Task: estimate the ML-HSE06 result for a Se-for-P substitution in orthorhombic Ca₂Li₅Ba₃P₅ (Amm2) (remark: further charges may be stable).
Answer: donor level (0/+1) above Ev 1.34 eV